Approximate values from a learned model for possibly hypothetical materials (not simulated directly)

Formula, Symmetry, Theory, Remark, Result
NaTaWN4, C2/m, ML-r2SCAN+rVV10, -, hole mass 1.19 m_e
amorphous Ni74Ta26 oxide, -, ML-r2SCAN with HSE06's shift, a learned potential made the glass; this method failed a lab check, predicted Tauc gap 4.37 eV
LiCl (100) on a PbF4 (001) substrate, -, ML-r2SCAN+rVV10, this method failed a lab check, work of separation 0.37 J/m²
S48Sb31Si21 glass, -, ML-r2SCAN+rVV10, a learned potential made the glass, density 3.34 g/cm³
BiNb7O19, P6322, ML-r²SCAN, without LO-TO splitting, highest zone-center phonon 926 cm-1
Al (100) contact on BaMoO4 (001), -, ML-r2SCAN+rVV10 with HSE06 band edges, this method failed a lab check, electron barrier 0.56 eV
CePaS4, I41/amd, ML-r²SCAN, without LO-TO splitting, highest zone-center phonon 323 cm-1
BaCu2(PO4)2·H2O, P212121, ML-r²SCAN, -, formation energy -1.99 eV/atom
HgScSbTe, P31, ML-r2SCAN+rVV10, -, shear modulus 22.4 GPa
monolayer SnS2 on WSi2(110), -, ML-r2SCAN+rVV10 with HSE06 band edges, this method failed a lab check, electron barrier 0.37 eV
"Si0.1875Ge0.8125/Zn0.8125Cd0.1875Se heterojunction, strained to GaAs (001)", -, ML-HSE06 + SOC, this method failed a lab check, electron barrier from the first layer into the second -0.14 eV
two-layer CaHCl slab, -, ML-r2SCAN+rVV10, this method failed a lab check, work of separation 0.363 J/m²